Surrogate-model predictions

## C (space group Fd-3m), S on C's site next to interstitial Cu
surrogate hybrid DFT (HSE06) results
binding energy Eb (neutral pair from neutral constituents, > 0 is attractive): 2.43 eV

## wurtzite gallium mononitride (space group P6_3mc, #186), defect pair of a Mo substitutional on Ga and an As substitutional on Ga (Mo_Ga–As_Ga)
ML-estimated hybrid DFT (HSE06) results
binding energy Eb (EF at midgap, > 0 is attractive): -0.62 eV

## ferroelectric orthorhombic hafnium(IV) oxide, defect pair of a Lu substitutional on Hf and a Ca substitutional on Hf (Lu_Hf–Ca_Hf)
estimated hybrid DFT (HSE06) results
binding energy Eb (Ca_Hf⁰ + Lu_Hf¹⁻ -> (Ca_Hf-Lu_Hf)¹⁻, > 0 is attractive): 0.33 eV

## diamond-cubic germanium (space group Fd-3m, #227), defect pair of the O interstitial and a Mg substitutional (O_i–Mg_Ge)
ML-hybrid DFT (HSE06) results
binding energy Eb (EF at midgap, > 0 is attractive): 0.31 eV

## beta-gallium sesquioxide (space group C2/m, #12), defect pair of the Ni interstitial and a Zr substitutional on Ga (Ni_i–Zr_Ga)
ML-predicted hybrid DFT (HSE06) results
binding energy Eb (Zr_Ga¹⁺ + Ni_i²⁺ -> (Zr_Ga-Ni_i)³⁺, > 0 is attractive): -0.91 eV

## zinc-blende carborundum, defect pair of the H interstitial and a Cl substitutional on C (H_i–Cl_C)
ML-hybrid DFT (HSE06) results
binding energy Eb (Cl_C²⁺ + H_i¹⁻ -> (Cl_C-H_i)¹⁺, > 0 is attractive): 1.91 eV

## zinc-blende GaP (space group F-43m), Nb on Ga's site next to Ta on Ga's site
estimated hybrid DFT (HSE06) results
binding energy Eb (Nb_Ga⁰ + Ta_Ga¹⁺ -> (Nb_Ga-Ta_Ga)¹⁺, > 0 is attractive): 0.35 eV

## wurtzite aluminium nitride, defect pair of a La substitutional on Al and an In substitutional on Al (La_Al–In_Al)
ML-estimated hybrid DFT (HSE06) results
binding energy Eb (neutral pair from neutral constituents, > 0 is attractive): -0.07 eV

## c-boron nitride, defect pair of a Ti substitutional on B and a Si substitutional on B (Ti_B–Si_B)
ML-predicted hybrid DFT (HSE06) results
binding energy Eb (EF at the VBM, > 0 is attractive): -0.69 eV

## α-quartz SiO2 (space group P3221), Ca on Si's site next to Sc on Si's site
ML-estimated hybrid DFT (HSE06) results
binding energy Eb (Ca_Si¹⁺ + Sc_Si⁰ -> (Ca_Si-Sc_Si)¹⁺, > 0 is attractive): 1.86 eV

## alpha-tin(II) oxide (space group P4/nmm, #129), defect pair of the Co interstitial and a Hf substitutional on Sn (Co_i–Hf_Sn)
ML-estimated hybrid DFT (HSE06) results
binding energy Eb (Hf_Sn⁰ + Co_i²⁺ -> (Hf_Sn-Co_i)²⁺, > 0 is attractive): 0.17 eV

## InGaZnO4 (space group P2/m), Na on Zn's site next to interstitial F, an ordered alloy
estimated hybrid DFT (HSE06) results
binding energy Eb (Na_Zn¹⁻ + F_i¹⁻ -> (Na_Zn-F_i)²⁻, > 0 is attractive): 0.21 eV